Learned estimates of DFT results for possibly hypothetical materials (not simulated directly):

Crystal	Space group	Method	Result
Sr2TiO4	Fddd	ML-r²SCAN	high-frequency dielectric constant 3.24
Ba2Sr3CaMg2Si4O16	Pm	ML-HSE	high-frequency dielectric constant 3.01
SrMg$_{2}$N$_{2}$	P$\bar{3}$m1, #164	ML-r²SCAN	high-frequency dielectric constant 5.31
Cs$_{6}$Hf$_{3}$Ta$_{2}$GeO$_{16}$	P$\bar{1}$, #2	ML-r²SCAN	high-frequency dielectric constant 3.35
CaBi2TiO6	R3	ML-r²SCAN	high-frequency dielectric constant 5.54
Bi$_{2}$PbO$_{5}$	Pnma, #62	ML-HSE	high-frequency dielectric constant 5.97
LuGaO$_{3}$	Pmmn, #59	ML-r²SCAN	high-frequency dielectric constant 4.09
ZnCoTi$_{2}$O$_{6}$	C2/c, #15	ML-r2SCAN+U and HSE06	high-frequency dielectric constant 4.31
K$_{2}$YNb$_{5}$O$_{15}$	Cmmm, #65	ML-r²SCAN	high-frequency dielectric constant 5.38
HoBO3	P21/c	ML-r²SCAN	optical dielectric constant calculated with r2SCAN 3.43
Sc2Al3Ga3C6	P-1	ML-r²SCAN	high-frequency dielectric constant 9.9
Mg$_{3}$PdO$_{2}$(GaO$_{3}$)$_{2}$	C2/m, #12	ML-r²SCAN	high-frequency dielectric constant 4.37
cerium(IV) molybdate	P$\bar{3}$m1, #164	ML-HSE	high-frequency dielectric constant 3.79
CsBaP3	C2/m	ML-r²SCAN	optical dielectric constant calculated with r2SCAN 6.47
Ag$_{6}$Se$_{2}$S	C2/c, #15	ML-r²SCAN	high-frequency dielectric constant 9.7
Al4S3	P-1	ML-r2SCAN and r2SCAN+rVV10	high-frequency dielectric constant 10.0